Machine-learning estimates, not calculations

When O-terminated PtCoO₂(0001) covered by Pb(111) is calculated with ML-estimated r2SCAN+rVV10 (remark: this method has passed no lab check, and failed one on pairs that react), the ideal work of separation is 2.4 J/m2.
When BeO(112̄0) covered by Al(111) is calculated with ML-estimated r2SCAN+rVV10 (remark: this method failed a lab check: a work of adhesion's change between two substrates), the ideal work of separation is 0.4 J/m2.